Properties predicted by machine learning for possibly hypothetical materials (not first-principles results).

[ML-HSE] LiNiZnSiS4 (space group I-4): predicted band-gap energy = 2.32 eV
[ML-HSE] KNaMgSnS4 (space group C2/c): predicted band-gap energy = 3.25 eV
[ML-HSE] anti-Ruddlesden-Popper Ba4Bi2O: predicted band-gap energy = 0.99 eV
[ML-HSE] Zr6CBr12 (space group R-3): predicted band-gap energy = 0.72 eV
[ML-HSE] Li2MnV3Se8 (space group R3): predicted band-gap energy = 0.00 eV
[ML-HSE] Rb3NdIn2O6 (space group P-3) (remark: 4f levels left out): predicted band-gap energy = 3.63 eV
[ML-HSE] CsRbAs2S4 (space group C2): predicted band-gap energy = 2.71 eV
[ML-HSE] LiNiU2S5 (space group Cmc21): predicted band-gap energy = 0.61 eV
[ML-HSE] Tb2NiSb2 (space group P63/mmc) (remark: 4f levels left out): predicted band-gap energy = 0.00 eV
[ML-HSE] CsTlIn2Cl8 (space group P21/c): predicted band-gap energy = 4.81 eV
[ML-HSE] Pb2CuGaO4 (space group P21/c): predicted band-gap energy = 2.38 eV
[ML-HSE06 with spin-orbit coupling] IrVTe4 (space group Cm): predicted band-gap energy = 0.00 eV
[ML-HSE06+D3] Ba4GeSiS8 (space group Pmc21): predicted band-gap energy = 3.53 eV
[ML-HSE] Rb2Tl5Cl7 (space group R-3): predicted band-gap energy = 3.99 eV
[ML-HSE] Sr4ScN4 (space group Pnma): predicted band-gap energy = 0.03 eV
[ML-HSE] RuVO4 (space group I41md): predicted band-gap energy = 0.92 eV
[ML-HSE] Ac7H13SO4 (space group P3): predicted band-gap energy = 3.73 eV
[ML-HSE] K4Cd4Br8Cl3F (space group P21/m): predicted band-gap energy = 3.96 eV
[ML-GW (G₀W₀@r²SCAN)] Li4Ca3Ge2N6 (space group C2/m): predicted band-gap energy = 4.28 eV
[ML-GW (G₀W₀@HSE06)] ZnAl2SiN4 (space group I-42m): predicted band-gap energy = 5.45 eV
[ML-HSE] Sr2SiO4 (space group Ama2): predicted band-gap energy = 5.96 eV
[ML-HSE] C4H8Co4 (space group Pca21): predicted band-gap energy = 1.42 eV
[ML-HSE] AlZn5S2Cl5 (space group I41/a): predicted band-gap energy = 3.26 eV
[ML-HSE] SrNb6Zn3As8 (space group Immm): predicted band-gap energy = 0.00 eV